Machine-learning estimates, not calculations

2H-WSe$_2$, Ag$_{W}$–Cu$_{i}$ complex | ML-predicted HSE06 | association energy for Fermi energy at mid-gap (isolated defects minus complex): 0.88 eV
zinc-blende GaAs in F-43m, Ge on Ga's site next to O on As's site | ML-estimated HSE06 | association energy for Ge$_{Ga}^{+}$ + O$_{As}^{+}$ ⇌ (Ge$_{Ga}$–O$_{As}$)$^{2+}$ (isolated defects minus complex): -0.28 eV
alpha-GaN, O$_{N}$–Ta$_{Ga}$ complex | ML-estimated HSE06 | association energy for Fermi energy at the valence band edge (isolated defects minus complex): -1.3 eV
sphalerite (ZnS), Y$_{Zn}$–Co$_{i}$ complex | ML-HSE06 | association energy for Fermi energy at the valence band edge (isolated defects minus complex): -0.75 eV
polar orthorhombic HfO$_2$ in Pca2$_1$, Sc$_{Hf}$–N$_{i}$ complex | ML-estimated HSE06 | association energy for Fermi energy at the conduction band edge (isolated defects minus complex): -0.06 eV
m-ZrO$_2$, La$_{Zr}$–O$_{i}$ complex | estimated HSE06 | association energy for La$_{Zr}^{-}$ + O$_{i}^{2-}$ ⇌ (La$_{Zr}$–O$_{i}$)$^{3-}$ (isolated defects minus complex): 0.16 eV
BN in F$\bar{4}$3m, Fe$_{B}$–O$_{N}$ complex | surrogate HSE06 | association energy for neutral defects (isolated defects minus complex): 3.64 eV
alpha-Ge, Ti$_{Ge}$–H$_{i}$ complex | surrogate HSE06 | association energy for Ti$_{Ge}^{0}$ + H$_{i}^{+}$ ⇌ (Ti$_{Ge}$–H$_{i}$)$^{+}$ (isolated defects minus complex): 0.34 eV
monoclinic Ga$_2$O$_3$, Cd$_{Ga}$–V$_{Ga}$ complex | ML-predicted HSE06 | association energy for Cd$_{Ga}^{+}$ + V$_{Ga}^{+}$ ⇌ (Cd$_{Ga}$–V$_{Ga}$)$^{2+}$ (isolated defects minus complex): 1.05 eV
CuAu-I ordered InGaAs$_2$ in P$\bar{4}$m2, Nb$_{Ga}$–Sc$_{Ga}$ complex, chemically ordered alloy | ML-estimated HSE06 | association energy for Nb$_{Ga}^{0}$ + Sc$_{Ga}^{0}$ ⇌ (Nb$_{Ga}$–Sc$_{Ga}$)$^{0}$ (isolated defects minus complex): 0.07 eV
α-quartz SiO$_2$ in P3$_2$21, Mg$_{Si}$–Cr$_{i}$ complex | surrogate HSE06 | association energy for Mg$_{Si}^{2-}$ + Cr$_{i}^{+}$ ⇌ (Mg$_{Si}$–Cr$_{i}$)$^{-}$ (isolated defects minus complex): 3.06 eV
tungstenite (WS$_2$) in P6$_3$/mmc, Se$_{S}$–N$_{i}$ complex | surrogate HSE06 | association energy for neutral defects (isolated defects minus complex): -0.05 eV
hexagonal La2O3 in P-3m1, Ag on La's site next to Si on La's site | ML-HSE06 | association energy for neutral defects (isolated defects minus complex): 4.15 eV
c-In$_2$O$_3$, Zn$_{In}$–Cr$_{i}$ complex | ML-HSE06 | association energy for neutral defects (isolated defects minus complex): 2.85 eV
3C-SiC, B$_{C}$–Mg$_{Si}$ complex | ML-estimated HSE06 | association energy for Fermi energy at the conduction band edge (isolated defects minus complex): -0.97 eV
Si-I, Ag$_{Si}$–Bi$_{Si}$ complex | ML-predicted HSE06 | association energy for neutral defects (isolated defects minus complex): 1.16 eV
wurtzite AlN in P63mc, Zn on Al's site next to interstitial N | ML-estimated HSE06 | association energy for Zn$_{Al}^{0}$ + N$_{i}^{+}$ ⇌ (Zn$_{Al}$–N$_{i}$)$^{+}$ (isolated defects minus complex): 1.41 eV
HfZrO4 in Pc, C on O's site next to interstitial Be, an ordered alloy | ML-predicted HSE06 | association energy for Fermi energy at the conduction band edge (isolated defects minus complex): 0.09 eV
β-Si$_3$N$_4$, Fe$_{i}$–H$_{i}$ complex | estimated HSE06 | association energy for Fermi energy at the conduction band edge (isolated defects minus complex): -0.21 eV
rhombohedral LaAlO$_3$, C$_{La}$–Ta$_{La}$ complex | estimated HSE06 | association energy for C$_{La}^{3-}$ + Ta$_{La}^{0}$ ⇌ (C$_{La}$–Ta$_{La}$)$^{3-}$ (isolated defects minus complex): 1.82 eV
sapphire (Al$_2$O$_3$), Ge$_{Al}$–Re$_{Al}$ complex | ML-HSE06 | association energy for Ge$_{Al}^{-}$ + Re$_{Al}^{-}$ ⇌ (Ge$_{Al}$–Re$_{Al}$)$^{2-}$ (isolated defects minus complex): 0.29 eV
MgO in Fm$\bar{3}$m, Ag$_{Mg}$–Ga$_{O}$ complex | surrogate HSE06 | association energy for Ag$_{Mg}^{-}$ + Ga$_{O}^{3+}$ ⇌ (Ag$_{Mg}$–Ga$_{O}$)$^{2+}$ (isolated defects minus complex): 2.32 eV
Si$_2$N$_2$O in Cmc2$_1$, Mn$_{Si}$–H$_{i}$ complex | ML-predicted HSE06 | association energy for Mn$_{Si}^{2-}$ + H$_{i}^{-}$ ⇌ (Mn$_{Si}$–H$_{i}$)$^{3-}$ (isolated defects minus complex): -0.89 eV